Machine-learning estimates for possibly hypothetical materials (not first-principles results):

Calculations on the NbOI$_2$Cl (0 0 1) surface (C2) (from the bulk band edges) with ML-r²SCAN yield an IP of 6.34 eV.

Calculations on the Be$_3$Zn$_{12}$Te$_5$S$_{10}$ (2 1 0) surface (I$\bar{4}$) (from the bulk band edges) with ML-r²SCAN yield an IP of 5.82 eV.